Machine-learning estimates, not calculations

Fm-3m Ir(111) on P63/mcm Hf5Al3N(0001) by ML-estimated r2SCAN+rVV10 => ideal work of separation 5.22 J m⁻²
FeB(210) deposited on Sr₂Si(001) by ML-estimated r2SCAN+rVV10 (remark: this method failed a lab check: work of separation) => ideal work of separation 1.71 J m⁻²
V₃Si(100) deposited on BeS(100) by ML-estimated r2SCAN+rVV10 (remark: this method failed a lab check: work of separation) => ideal work of separation 2.27 J m⁻²
PtSe₂(0001) deposited on ZnCl₂(010) by ML-estimated r2SCAN+rVV10 (remark: this method failed a lab check: work of separation) => ideal work of separation 0.25 J m⁻²
hexagonal Co(0001) deposited on InGaSb₂(112) [zincblende (110)] by ML-estimated r2SCAN+rVV10 (remark: this method failed a lab check: work of separation) => ideal work of separation 1.86 J m⁻²
TiSe(101̄0) deposited on Ir₃Si(110) by ML-estimated r2SCAN+rVV10 => ideal work of separation 3.77 J m⁻²
AlB2-type YSi₂(101̄1) deposited on Pd₇Se₄(100) by ML-estimated r2SCAN+rVV10 => ideal work of separation 2.62 J m⁻²
Er(0001) deposited on Gd₂BiO₂(103) by ML-estimated r2SCAN+rVV10 => ideal work of separation 2.15 J m⁻²
Pm-3m VIr3(100) on Pm-3m SmRh(110) by ML-estimated r2SCAN+rVV10 => ideal work of separation 4.22 J m⁻²
Pd₁₃Te₃(100) deposited on Mo₂N(001) by ML-estimated r2SCAN+rVV10 => ideal work of separation 3.04 J m⁻²
MnGa(001) deposited on cubic ZrO₂(110) by ML-estimated r2SCAN+rVV10 (remark: this method failed a lab check: work of separation) => ideal work of separation 1.73 J m⁻²
Pm-3m LaPb3(100) on R-3c LaCuO3(01-12) by ML-estimated r2SCAN+rVV10 => ideal work of separation 4.36 J m⁻²
Pm-3m HoTl(100) on I41/amd YSi2(001) by ML-estimated r2SCAN+rVV10 => ideal work of separation 2.58 J m⁻²
C2/m Nb2Se(100) on P6/mmm CoSn(0001) by ML-estimated r2SCAN+rVV10 => ideal work of separation 2.74 J m⁻²
Ca(111) deposited on Th(111) by ML-estimated r2SCAN+rVV10 => ideal work of separation 1.31 J m⁻²
Im-3m Mo(100) on Fm-3m Rb2O(111) by ML-estimated r2SCAN+rVV10 (remark: this method failed a lab check: work of separation) => ideal work of separation 0.47 J m⁻²